Surrogate-model predictions for known or invented materials

At the ML-r2SCAN meta-GGA level, Al₈BIr₃P (I4₁/acd) shows an electronic DOS g(E_F) of 0.325 per eV per atom.